amorphous C71Y29 oxynitride with 36% N by ML-r2SCAN with HSE06's shift (remark: a learned potential made the glass; this method failed a lab check) -> estimated E$_g$ (Tauc) 4.11 eV